| formula | space group | theory | Poisson's ratio (μ) |
|---|---|---|---|
| Ra3OTe2 | No. 62 | ML-r²SCAN+rVV10 | 0.28 |
| Ru3Rh4Si | P4/mmm | ML-r²SCAN | 0.27 |
| Co2YLa3 | No. 12 | ML-r²SCAN | 0.32 |
| ZnMg8Zr3 | No. 160 | ML-r²SCAN | 0.23 |
| MoCo5 | No. 65 | ML-r²SCAN | 0.30 |
| Ga3Rh7 | No. 12 | ML-r²SCAN | 0.32 |
| NiYSi2 | No. 63 | ML-r²SCAN | 0.27 |
| NiCaSrF6 | No. 163 | ML-r²SCAN+U | 0.33 |
| BaSr2RuO5 | Immm | ML-r²SCAN | 0.28 |
| Hf6In4Fe3Co9Ag | P63/mmc | ML-r²SCAN | 0.30 |
| Li2La3Ni3Ge10Ir2 | No. 44 | ML-r²SCAN | 0.28 |
| BeSrBa2K4As4 | No. 14 | ML-r²SCAN+rVV10 | 0.29 |
| CrGa20Sc11O48 | No. 1 | ML-r²SCAN | 0.31 |
| CuNaF2 | No. 166 | ML-r²SCAN+U | 0.35 |
| Au3MnLa2As4 | No. 115 | ML-r²SCAN | 0.38 |
| GaY6Se4 | No. 63 | ML-r²SCAN | 0.29 |